formula  space group  case  functional  result
FrNa7V8O24  P21/c  at a temperature of 300 K  ML-r2SCAN+U  lattice contribution to the thermal diffusivity 0.45 mm²/s
Cs2PaF7  C2/c  -  ML-r²SCAN  estimated minimum direct band gap with spin-orbit coupling 4.37 eV
Sr2Sb6O11  P1  -  ML-r²SCAN  highest long-wavelength LO phonon frequency ω_LO 764 cm-1
CaCr2Bi2O8  Pnma  -  ML-r2SCAN+U  F_vib including zero-point energy at 1000 K -251 meV atom⁻¹